These calculated values have been blurred a little, so none is exact

formula & symmetry & system & functional & result \\
\hline
m-HfO2 & - & nearest-neighbor pair of a H atom at an interstitial site and a vacant O site & approximate HSE06 & thermodynamic charge transition level (-1/-2) from the valence band 5.48 eV \\
4H-SiC & - & substitutional vanadium impurity at the Si site next to a C interstitial & approximate HSE06 & complex binding energy (vanadium(Si)× + Cᵢ× -> (vanadium(Si)–Cᵢ)×, positive = bound) 1.95 eV \\
alpha-Al2O3 & R-3c & interstitial O beside a Cl_O substitution & approximate HSE06 & binding energy (positive if they attract) (Cl_O(+1) + O_i(0) → Cl_O–O_i(+1)) 0.42 eV \\